Neural-network predictions for possibly hypothetical materials (not simulated directly).

Task: estimate the ML-r²SCAN+rVV10 result for amorphous IGTO (In:Sn:Ga = 47:43:10) (remark: a learned potential made the glass).
Answer: Young's modulus 118 GPa

Task: estimate the ML-r²SCAN+rVV10 result for amorphous Si₀.₇₉B₀.₁₅Y₀.₀₆Ox (remark: a learned potential made the glass).
Answer: Young's modulus 58 GPa

Task: estimate the ML-r²SCAN+rVV10 result for amorphous Ca23.1Si13Al5.9O58 (remark: a learned potential made the glass).
Answer: Young's modulus 77 GPa

Q: What does ML-r²SCAN+rVV10 give for amorphous germanium-antimony-tellurium (16 at.% Ge, 32 at.% Sb and 52 at.% Te) (remark: a learned potential made the glass)?
A: The Young's modulus is 23.0 GPa.

Q: What does ML-r2SCAN meta-GGA give for amorphous calcium-zirconium-silicon (63 at.% Ca, 24 at.% Zr and 13 at.% Si) (remark: a learned potential made the glass; the modulus is about 15% above a fully relaxed glass's)?
A: The Young's modulus is 27.0 GPa.

Task: estimate the ML-r²SCAN+rVV10 result for amorphous K38.1Si15.6O38.4N7.9 (remark: a learned potential made the glass).
Answer: Young's modulus 36.9 GPa

Q: What does ML-r2SCAN meta-GGA give for amorphous cobalt-hafnium-gallium-zirconium (59 at.% Co, 17 at.% Hf, 15 at.% Ga and 9 at.% Zr) (remark: a learned potential made the glass; the modulus is about 15% above a fully relaxed glass's)?
A: The Young's modulus is 126 GPa.

Q: What does ML-r²SCAN+rVV10 give for amorphous arsenic-antimony-selenium-sulfur (27 at.% As, 17 at.% Sb, 27 at.% Se and 29 at.% S) (remark: a learned potential made the glass)?
A: The Young's modulus is 17.1 GPa.